ML-r2SCAN+rVV10 gives monoclinic Zn2Ge2Sb3P (C2) an isotopically pure average lattice thermal conductivity at 300 K (r2SCAN, BTE) of 13.9 W/(m·K).

ML-r2SCAN+rVV10 predicts that monoclinic C13H17FO3S (P21) (T = 300 K) has a lattice thermal conductivity κ_l in the absence of isotopic disorder of 1.28 W/(m·K).